ML-r2SCAN meta-GGA predicts that V_Co^{×} in cubic Co2TaSb in Fm-3m, No. 225 (Co-rich) has an E_f of -0.09 eV.
ML-r2SCAN meta-GGA predicts that V_Al^{×} in tetragonal La2AlTe in P4/mmm, No. 123 (Al-rich) has an E_f of 0.95 eV.